SrMgMnGe2O8 in C2/c, monoclinic by ML-r2SCAN+U → electron effective mass 6.7 m_e
Ba2PaAs3 in C2/m by ML-r2SCAN+rVV10 → electron effective mass 0.77 m_e
C14H10Hg2S2 in P-1, triclinic by ML-r2SCAN+rVV10 → electron effective mass 1.63 m_e
SrHg3Ti4O12 in Im-3 by ML-r2SCAN, without spin-orbit coupling, over all directions → electron effective mass 0.62 m_e
lithium manganese gallium fluoride Li2MnGaF7 in P3_121, trigonal by ML-r2SCAN+U → electron effective mass 0.62 m_e
SrEuH2Br2 in P4mm, tetragonal by ML-DFT-r2SCAN → electron effective mass 0.59 m_e
SrGePO5 in P-1, triclinic by ML-DFT-r2SCAN → electron effective mass 1.33 m_e
C11H11P3 in C2 by ML-r2SCAN+rVV10 → electron effective mass 3.3 m_e